PbMo–a-ZrO2 interface by ML-DFT (r2SCAN) (remark: a learned potential made the glass) => unrelaxed W_sep 0.3 J m-2
Pt3Hf–a-HfO2 interface, interfacial oxygen 2 nm⁻² by ML-DFT (r2SCAN) (remark: a learned potential made the glass) => unrelaxed W_sep 3.4 J m-2
BiLu–a-Al2O3 interface, interfacial oxygen 2 nm⁻² by ML-DFT (r2SCAN) (remark: a learned potential made the glass) => unrelaxed W_sep 2.6 J m-2
Fe3Au–a-ZrO2 interface by ML-DFT (r2SCAN) (remark: a learned potential made the glass) => unrelaxed W_sep 1.2 J m-2
Ru3Mg on amorphous ZrO2 with 7 O/nm² between them by ML-DFT (r2SCAN) (remark: a learned potential made the glass) => unrelaxed W_sep 3.6 J m-2
CaY–a-Al2O3 interface by ML-DFT (r2SCAN) (remark: a learned potential made the glass) => unrelaxed W_sep 3.3 J m-2
VN–a-HfSiO4 interface by ML-DFT (r2SCAN) (remark: a learned potential made the glass) => unrelaxed W_sep 1.1 J m-2
Au3Pt–a-HfO2 interface by ML-DFT (r2SCAN) (remark: a learned potential made the glass) => unrelaxed W_sep 0.8 J m-2
BaZr–a-SiO2 interface by ML-DFT (r2SCAN) (remark: a learned potential made the glass) => unrelaxed W_sep 2.6 J m-2
largely disordered YRe–a-HfO2 interface by ML-DFT (r2SCAN) (remark: a learned potential made the glass) => unrelaxed W_sep 4.2 J m-2
Ca3Cd–a-HfO2 interface by ML-DFT (r2SCAN) (remark: a learned potential made the glass) => unrelaxed W_sep 2.8 J m-2
crystalline Zr3TiC4–a-HfSiO4 interface by ML-DFT (r2SCAN) (remark: a learned potential made the glass) => unrelaxed W_sep 1.5 J m-2